Estimates, from a fitted model

For each compound: ML-estimated bandgap [electronvolts]; ML-estimated shear modulus G [GPa]; ML-estimated enthalpy of formation [eV atom⁻¹]; ML-estimated thermal conductivity [W/m·K]; ML-estimated Young's modulus [gigapascals]
Sr3.6Ba0.4RuO6 | 1.0, 52, -2.65, 1.95, 135
Ag2ZnGeS4 | 2.5, 20, -0.49, 0.74, 56
Fe1.81Ho0.1P0.0539O3 | 2.2, 70, -1.86, 6.4, 188
Tb0.75Tm0.25N | 1.4, 120, -1.87, 5.9, 278
RbLaTeS | 3.0, 19, -1.91, 1.57, 47.6
Co3Ge2S2 | 0.49, 69, -0.38, 3.03, 176
K4Zn3WS8 | 2.6, 12, -1.15, 1.08, 31.7
Mo6PdSe11O9 | 1.1, 14, -1.00, 3.00, 35.6
Ba3YScSe6 | 1.9, 26, -2.20, 0.75, 66
Ba0.98Eu0.02Cu2S2 | 1.8, 31, -1.12, 0.70, 78
K0.1Rb0.9Cl | 8.1, 7.7, -2.24, 1.66, 19.7
La4FeAs0.5Sb1.5S10 | 1.2, 25, -1.62, 0.94, 65
ScAgGeO4 | 3.5, 36, -2.27, 2.07, 95
Ga2GePbSe7 | 1.9, 15, -0.53, 0.63, 40.7
Ag2.8La0.2CaIr2O9 | 0.34, 32, -1.04, 1.57, 85
TbGaO3 | 5.0, 90, -3.12, 5.7, 236